Estimated by a model fitted to DFT

Within surrogate r2SCAN+rVV10, trigonal NiTe$_{2}$(0001) covered by orthorhombic Ta$_{5}$B$_{6}$(010) is found to have a W$_{sep}$ of 1.8 J m⁻².

Within surrogate r2SCAN+rVV10, Ta(110) on top of MoN(10−11) (remark: this method has passed no lab check, and failed one on pairs that react) is found to have a W$_{sep}$ of 4.6 J m⁻².

monoclinic BaBiO$_{3}$(111) covered by bct In(101) was studied in surrogate r2SCAN+rVV10 (remark: this method failed a lab check: work of separation), where its W$_{sep}$ equals 1.6 J m⁻².

orthorhombic Fe$_{3}$Al$_{2}$Si$_{4}$(001) covered by cubic TaN(100) was studied in surrogate r2SCAN+rVV10, where its W$_{sep}$ equals 3.2 J m⁻².